| crystal | symmetry | method | result |
|---|---|---|---|
| Ge8Se7S | P-1 | ML-r²SCAN + SOC | coefficient α of the linear-in-k spin splitting in the conduction band 0.000 eV Å |
| BaPtCuTe3 | Cmm2 | ML-r²SCAN+rVV10 | density 7.6 g/cm³ |
| AgNi<sub>8</sub>As<sub>2</sub> | Immm | ML-r2SCAN meta-GGA | density 9 g/cm³ |
| Ti6Ga4PtRh3 | P-3m1 | ML-r2SCAN meta-GGA | imaginary part of the interband dielectric function at 1.25 eV 37 |
| Sn<sub>6</sub>W<sub>4</sub>Sc | I-42m | ML-r2SCAN meta-GGA | elastic constant C<sub>12</sub> 84 GPa |
| La2ScGaO | P4/mmm | ML-r2SCAN meta-GGA | A^U 0.6 |
| ScBe2B16C2 | P21 | ML-r2SCAN meta-GGA | DOS effective mass m*<sub>DOS</sub> (holes) 2.0 m0 |
| V<sub>3</sub>Cu<sub>5</sub>RbO<sub>13</sub> | P-1 | ML-r²SCAN+U | Curie-Weiss temperature θ<sub>CW</sub> -30 K |
| Hg<sub>2</sub>Sb<sub>3</sub>Cl | P3m1 | ML-r²SCAN+rVV10 shifted to the HSE06 gap | ideal solar conversion efficiency of a 0.5 micron thick PV cell without phonon-assisted absorption 14 % |
| Ni<sub>8</sub>Th<sub>2</sub>As | Amm2 | ML-r2SCAN meta-GGA | DOS(E<sub>F</sub>) 0.6 per eV per atom |
| LaBa<sub>2</sub>S<sub>3</sub> | C2/m | ML-r²SCAN+rVV10 | imaginary part of the interband dielectric function at 0.75 eV 0.8 |
| PdHfCa<sub>2</sub>Y | P4/mmm | ML-r2SCAN meta-GGA | spectral width of the hyperbolic regime 0.00 eV |